Sc2MgInN in No. 123 was studied in ML-r2SCAN, where its resistivity at 300 K equals 31.6 μΩ cm. Within ML-r2SCAN, ZnAl in No. 115 is found to have a resistivity at 300 K of 4.04 μΩ cm.